Estimates from a network trained on simulations (not simulated directly)

InxGa1−xAs (x = 0.6875)/GaAs1−xPx (x = 0.1875) heterostructure (substrate: InP(001)) by ML-HSE06 with spin–orbit coupling (remark: this method failed a lab check) → valence band lineup (In0.6875Ga0.3125As measured from GaAs0.8125P0.1875) -0.1 eV
a-S87Se10B3 by ML-r2SCAN with HSE06's shift (remark: a learned potential made the glass; this method failed a lab check) → estimated Tauc bandgap Eg 2.3 eV
NaNbO3/SrZrO3 on NdGaO3(001) by an ML model of a dielectric-dependent hybrid with spin–orbit coupling (remark: this method failed a lab check) → valence band lineup (NaNbO3 measured from SrZrO3) 0.2 eV
Zr3Zn4Al5 [Pmmm] by ML-r2SCAN → Drude plasma frequency 3.9 eV
FeZr3 [Pnma], (021)-oriented surface by ML-r2SCAN → specific surface energy 1.8 J/m²
CsO6ScSe2 [P6_3mc], selenium antisite on the scandium site (Se_Sc), optimal growth conditions for forming the defect by ML-r2SCAN with HSE06 band edges (remark: further charges may be stable) → formation energy (EF = Eg/2) 1.1 eV
C6Mn6Ni5O15Pr6 [I4/mmm] by ML-r2SCAN → E_form -1.9 eV per atom
CoAl(110)/YF3(001) by ML-r2SCAN+rVV10 with HSE06 band edges → Schottky barrier height for electrons 4.0 eV
IrO2(110) contact to monolayer Bi2Te3 by ML-r2SCAN+rVV10 → unrelaxed work of adhesion 1.4 J/m²
K2InMoF6 [Pmmn] by ML-r2SCAN+U+rVV10 → mh 4 m_e
GeTa5 [R-3m] by ML-r2SCAN → E_form -0.1 eV per atom
chalcopyrite MgP2Sn, magnesium diffusing interstitially, ion charge: 2, path: the easiest by ML-HSE06 on a learned potential's paths → activation energy for migration 0.8 eV
B2Ir5MgSc2 [P4/mbm], (100)-oriented surface by ML-RPBE → ΔE_N (RPBE) -0.8 eV
amorphous Zr36La35Ni29 oxide by ML-r2SCAN+rVV10 (remark: a learned potential made the glass) → formation energy relative to the pure elements -3.3 eV per atom
crystalline V3YN4/a-Al2O3 stack by ML-r2SCAN (remark: a learned potential made the glass) → unrelaxed W_sep 1.5 J/m²
TiH2 on ZnO(000-1) by ML-r2SCAN → areal energy density of the interface -3.0 J/m²
a-ZrO2-La2O3 (29 mol% La2O3, balance ZrO2) by ML-r2SCAN+rVV10 (remark: a learned potential made the glass) → formation energy relative to the pure elements -3.7 eV per atom
R-3m Y2C(0001) on R-3 Zn2SiO4(11-20) by ML-r2SCAN+rVV10 (remark: this method failed a lab check) → work of separation 3.1 J/m²
NiPt(BO3)2 [R-3], at 300 K by ML-r2SCAN+U → lattice thermal conductivity κ_pure of isotopically pure material 29 W/m-K
C7Hf4InTi [Fmmm] by ML-r2SCAN → Drude plasma frequency 3.7 eV
As4CdGe2Zn [I-4], (103)-oriented surface by ML-r2SCAN → specific surface energy 0.7 J/m²
HfO(SO4) [Pnma] by ML-r2SCAN → me* 1.3 m_e
Cd2SeTe [I-42d], (101)-oriented surface, from the bulk band edges by ML-HSE06 → valence band maximum below the vacuum level 6.1 eV
H6Li2N2Te [C2/m], (111)-oriented surface by ML-r2SCAN → valence band maximum below the vacuum level 4.1 eV
La2WO6 [P-62c] by ML-r2SCAN+U → shear modulus μ 54 GPa
amorphous K2O/ZrO2-doped SiO2 (15.6 mol% K2O and 4.6 mol% ZrO2) by ML-r2SCAN+rVV10 (remark: a learned potential made the glass) → formation energy relative to the pure elements -2.9 eV per atom
CsScF4 [Pmmn] by ML-r2SCAN → bulk elastic modulus 38 GPa
HfRh3 on AlN(000-1) by ML-r2SCAN with HSE06 band edges (remark: this method failed a lab check) → Schottky barrier height for electrons 2.5 eV
BiGdO3 [Pnma] by ML-HSEsol (remark: without LO-TO splitting) → highest optical phonon frequency at Γ 580 1/cm
AlTcTi2 [P4/mmm], (001)-oriented surface by ML-r2SCAN → work function φ 4.1 eV
In0.5Al0.5As0.5Sb0.5/CdxMg1−xSe (x = 0.3125) heterostructure (substrate: InP(001)) by ML-HSE06 with spin–orbit coupling (remark: this method failed a lab check) → valence band lineup (In0.5Al0.5As0.5Sb0.5 measured from Cd0.3125Mg0.6875Se) 1.8 eV
a-TiO2-HfO2-Al2O3 (37.9 mol% HfO2 and 5.3 mol% Al2O3, balance TiO2) by ML-r2SCAN (remark: a learned potential made the glass) → static dielectric constant 23